Task: estimate the ML-r2SCAN with HSE06 band edges result for Pt3Ga on SiGe(110) (remark: this method failed a lab check).
Answer: Schottky barrier Φn 0.84 eV

Task: estimate the ML-r2SCAN with HSE06 band edges result for the Ti3AlC2–Ga2AsP(001) interface (remark: this method failed a lab check).
Answer: Schottky barrier Φn 0.79 eV

Task: estimate the ML-r2SCAN with HSE06 band edges result for the CuAl–SiGe(100) interface (remark: this method failed a lab check).
Answer: Schottky barrier Φn 0.67 eV

Task: estimate the ML-r2SCAN with HSE06 band edges result for TiSb2 on Ge(001) (remark: this method failed a lab check).
Answer: Schottky barrier Φn 0.54 eV

Task: estimate the ML-r2SCAN with HSE06 band edges result for the La5Si3–c-BN(110) interface (remark: this method failed a lab check).
Answer: Schottky barrier Φn 2.30 eV

Q: What does ML-r2SCAN with HSE06 band edges give for the CuAl2–Si(110) interface (remark: this method failed a lab check)?
A: The Schottky barrier Φn is 0.62 eV.

Task: estimate the ML-r2SCAN with HSE06 band edges result for the Ni2P–Si(100) interface (remark: this method failed a lab check).
Answer: Schottky barrier Φn 0.55 eV

Q: What does ML-r2SCAN with HSE06 band edges give for the ScZn12–CdSe(10-10) interface (remark: this method failed a lab check)?
A: The Schottky barrier Φn is -0.22 eV.

Q: What does ML-r2SCAN with HSE06 band edges give for the Zr2Si–GaP(100) interface (remark: this method failed a lab check)?
A: The Schottky barrier Φn is 1.05 eV.

Q: What does ML-r2SCAN with HSE06 band edges give for the V3Sb–Si(100) interface (remark: this method failed a lab check)?
A: The Schottky barrier Φn is 0.45 eV.

Task: estimate the ML-r2SCAN with HSE06 band edges result for the MoPt2Si3–6H-SiC(0001) interface (remark: this method failed a lab check).
Answer: Schottky barrier Φn 1.42 eV

Task: estimate the ML-r2SCAN with HSE06 band edges result for the Ta2Se–4H-SiC(000-1) interface (remark: this method failed a lab check).
Answer: Schottky barrier Φn 1.50 eV

Q: What does ML-r2SCAN with HSE06 band edges give for the BaGe6–Ge(110) interface (remark: this method failed a lab check)?
A: The Schottky barrier Φn is 0.71 eV.

Task: estimate the ML-r2SCAN with HSE06 band edges result for the ScRh3–Ge(110) interface (remark: this method failed a lab check).
Answer: Schottky barrier Φn 0.56 eV

Q: What does ML-r2SCAN with HSE06 band edges give for the TiNi–α-Ga2O3(0001) interface (remark: this method failed a lab check)?
A: The Schottky barrier Φn is 0.00 eV.

Q: What does ML-r2SCAN with HSE06 band edges give for the Ag3Sb–Si(100) interface (remark: this method failed a lab check)?
A: The Schottky barrier Φn is 0.58 eV.

Q: What does ML-r2SCAN with HSE06 band edges give for the TaS2–AlAs(001) interface (remark: this method failed a lab check)?
A: The Schottky barrier Φn is 0.93 eV.

Task: estimate the ML-r2SCAN with HSE06 band edges result for the Ni4B3–AlSb(001) interface (remark: this method failed a lab check).
Answer: Schottky barrier Φn 0.93 eV

Q: What does ML-r2SCAN with HSE06 band edges give for CrSi on β-Ga2O3(100) (remark: this method failed a lab check)?
A: The Schottky barrier Φn is 0.34 eV.

Task: estimate the ML-r2SCAN with HSE06 band edges result for the IrSi–ZnO(0001) interface (remark: this method failed a lab check).
Answer: Schottky barrier Φn -0.50 eV

Task: estimate the ML-r2SCAN with HSE06 band edges result for Mg2Cu on 6H-SiC(0001) (remark: this method failed a lab check).
Answer: Schottky barrier Φn 1.05 eV

Task: estimate the ML-r2SCAN with HSE06 band edges result for the PdBi2–SiGe(100) interface (remark: this method failed a lab check).
Answer: Schottky barrier Φn 0.77 eV

Q: What does ML-r2SCAN with HSE06 band edges give for the ErGa2–Si(111) interface (remark: this method failed a lab check; 4f levels left out)?
A: The Schottky barrier Φn is 0.30 eV.

Task: estimate the ML-r2SCAN with HSE06 band edges result for the TaNi3–Si(100) interface (remark: this method failed a lab check).
Answer: Schottky barrier Φn 0.52 eV

Q: What does ML-r2SCAN with HSE06 band edges give for the NiBi2–InP(110) interface (remark: this method failed a lab check)?
A: The Schottky barrier Φn is 0.40 eV.

Task: estimate the ML-r2SCAN with HSE06 band edges result for Ti2Cu3 on AlN(000-1) (remark: this method failed a lab check).
Answer: Schottky barrier Φn 1.76 eV

Q: What does ML-r2SCAN with HSE06 band edges give for the MgPd–GaP(110) interface (remark: this method failed a lab check)?
A: The Schottky barrier Φn is 1.26 eV.

Q: What does ML-r2SCAN with HSE06 band edges give for the LaGe–diamond(110) interface (remark: this method failed a lab check)?
A: The Schottky barrier Φn is 4.09 eV.

Task: estimate the ML-r2SCAN with HSE06 band edges result for the Hf2Pd–3C-SiC(110) interface (remark: this method failed a lab check).
Answer: Schottky barrier Φn 0.36 eV

Q: What does ML-r2SCAN with HSE06 band edges give for the PdSb–ZnO(000-1) interface (remark: this method failed a lab check)?
A: The Schottky barrier Φn is 0.67 eV.

Q: What does ML-r2SCAN with HSE06 band edges give for YSe on AlSb(001) (remark: this method failed a lab check)?
A: The Schottky barrier Φn is 1.17 eV.

Task: estimate the ML-r2SCAN with HSE06 band edges result for the ZrSi–c-BN(110) interface (remark: this method failed a lab check).
Answer: Schottky barrier Φn 3.08 eV